ML-r2SCAN meta-GGA predicts that the triclinic Ru2Bi4O11 (0 0 1) surface in P-1 has an estimated surface bandgap Eg of 0.39 eV.
ML-r2SCAN meta-GGA predicts that the (100) surface of LaAlO3 in Pnma has an estimated surface bandgap Eg of 3.90 eV.
ML-r2SCAN meta-GGA gives the tetragonal GaAgSe2 (1 0 1) surface in I-42d an estimated surface bandgap Eg of 0.79 eV.
ML-r2SCAN+rVV10 gives the orthorhombic ZnPb2S3 (1 1 0) surface in Pnma an estimated surface bandgap Eg of 1.58 eV.
ML-r2SCAN meta-GGA gives the cubic MnSmAsO (2 1 0) surface in P213 (remark: 4f levels left out) an estimated surface bandgap Eg of 0.61 eV.
ML-r2SCAN+rVV10 gives the monoclinic YK3As2S8 (0 1 0) surface in C2/c an estimated surface bandgap Eg of 2.00 eV.
ML-r2SCAN+U predicts that the rhombohedral Ag4Co7Ga3F28 (10-10) surface in R-3m has an estimated surface bandgap Eg of 2.11 eV.
ML-r2SCAN+rVV10 gives the orthorhombic TaBa3P3O (0 0 1) surface in Imm2 an estimated surface bandgap Eg of 1.29 eV.
ML-r2SCAN meta-GGA gives the monoclinic Nb3InO9 (1 0 0) surface in P21/c an estimated surface bandgap Eg of 2.79 eV.
ML-r2SCAN+U gives the tetragonal VMn4O5 (3 1 0) surface in I4/m an estimated surface bandgap Eg of 1.01 eV.
ML-r2SCAN+rVV10 predicts that the cubic ordered InSb0.25As0.75 (2 1 0) surface in P-43m has an estimated surface bandgap Eg of 0.00 eV.
ML-r2SCAN meta-GGA predicts that the hexagonal SnBaGe3O9 (0001) surface in P-6c2 has an estimated surface bandgap Eg of 1.59 eV.
ML-r2SCAN+rVV10 gives the monoclinic TlAl8As4P5 (1 1 -1) surface in Cm an estimated surface bandgap Eg of 1.20 eV.
ML-r2SCAN+rVV10 predicts that the monoclinic Sr3SI3Br (1 0 -1) surface in P21/m has an estimated surface bandgap Eg of 3.68 eV.
ML-r2SCAN+U predicts that the triclinic CoB2O4 (0 1 0) surface in P-1 has an estimated surface bandgap Eg of 3.23 eV.
ML-r2SCAN meta-GGA predicts that the orthorhombic CuSeO4 (1 0 0) surface in Pnma has an estimated surface bandgap Eg of 0.90 eV.
ML-r2SCAN+U predicts that the monoclinic CrTl3O7 (1 0 0) surface in P21 has an estimated surface bandgap Eg of 0.45 eV.
ML-r2SCAN meta-GGA gives the rhombohedral BaHf4P6O24 (0001) surface in R-3 an estimated surface bandgap Eg of 5.24 eV.
ML-r2SCAN meta-GGA predicts that the monoclinic Ag4GeO4 (1 1 0) surface in C2/m has an estimated surface bandgap Eg of 0.36 eV.
ML-r2SCAN meta-GGA gives the monoclinic HfMg2O4 (2 0 1) surface in C2/m an estimated surface bandgap Eg of 4.08 eV.
ML-r2SCAN+rVV10 predicts that the triclinic C12H14O16Ni3 (1 0 0) surface in P-1 has an estimated surface bandgap Eg of 2.78 eV.
ML-r2SCAN meta-GGA predicts that the (0001) surface of Sc6IrSe12 in R-3 has an estimated surface bandgap Eg of 0.09 eV.
ML-r2SCAN+rVV10 predicts that the (110) surface of Ba3LaP3 in P213 has an estimated surface bandgap Eg of 0.64 eV.
ML-r2SCAN meta-GGA gives the rhombohedral FeInO3 (10-11) surface in R-3c an estimated surface bandgap Eg of 1.68 eV.
ML-r2SCAN meta-GGA predicts that the orthorhombic WDy2S6 (1 0 1) surface in P212121 (remark: 4f levels left out) has an estimated surface bandgap Eg of 0.75 eV.
ML-r2SCAN+U gives the monoclinic MoGe2O6 (1 1 0) surface in C2/c an estimated surface bandgap Eg of 1.37 eV.
ML-r2SCAN+rVV10 gives the orthorhombic Ra3SiI2 (0 0 1) surface in Fddd an estimated surface bandgap Eg of 0.40 eV.
ML-r2SCAN+rVV10 predicts that the (101) surface of AgAlTe2 in Ibam has an estimated surface bandgap Eg of 1.22 eV.
ML-r2SCAN+U gives the monoclinic Mn2As2S7 (0 0 1) surface in C2/m an estimated surface bandgap Eg of 0.93 eV.
ML-r2SCAN+rVV10 gives the triclinic ordered PtSe0.5S1.5 (0 1 1) surface in P-1 an estimated surface bandgap Eg of 0.65 eV.
ML-r2SCAN meta-GGA gives the orthorhombic NbAl2LiN4 (1 1 0) surface in Pmn21 an estimated surface bandgap Eg of 3.20 eV.
ML-r2SCAN meta-GGA predicts that the trigonal TiScSbO6 (2-1-12) surface in P-31c has an estimated surface bandgap Eg of 2.85 eV.